{"compound": "LiCrHfSe4", "space_group": "P2/m", "method": "ML-r²SCAN, quasi-harmonic to first order", "average linear CTE at 300 K (r2SCAN) [10⁻⁶/K]": 17.7}
{"compound": "zirconium gallium nickel boride (Zr₂Ga₇Ni₄B₇)", "space_group": "Cmmm, #65", "method": "ML-r2SCAN", "average linear thermal expansion coefficient at 300 K [10⁻⁶/K]": 11.0}
{"compound": "Cu2CaSiSe4", "space_group": "Pca21", "method": "ML-r²SCAN, quasi-harmonic to first order", "average linear CTE at 300 K (r2SCAN) [10⁻⁶/K]": 13.6}
{"compound": "scandium boride (ScB₂)", "space_group": "P6/mmm, #191", "method": "ML-r2SCAN", "average linear thermal expansion coefficient at 300 K [10⁻⁶/K]": 6.1}
{"compound": "zinc manganese sulfide (ZnMn₄S₅)", "space_group": "I4/m, #87", "method": "ML-r²SCAN, quasi-harmonic to first order", "average linear CTE at 300 K (r2SCAN) [10⁻⁶/K]": 16.4}
{"compound": "yttrium carbide (Y₄C₃)", "space_group": "I4̄3d, #220", "method": "ML-r²SCAN, quasi-harmonic to first order", "average linear CTE at 300 K (r2SCAN) [10⁻⁶/K]": 9.9}
{"compound": "BP₂", "space_group": "Pa3̄, #205", "method": "ML-r2SCAN", "average linear thermal expansion coefficient at 300 K [10⁻⁶/K]": 6.7}
{"compound": "Y-Mg-Zn-Ga compound Y₄MgZn₂Ga", "space_group": "R3̄m, #166", "method": "ML-r²SCAN, quasi-harmonic to first order", "average linear CTE at 300 K (r2SCAN) [10⁻⁶/K]": 13.5}